compound; theory; remark; ρ [g cm⁻³]
amorphous Si50Zn26Sn24 oxide; ML-r²SCAN+rVV10; a learned potential made the glass; 4.0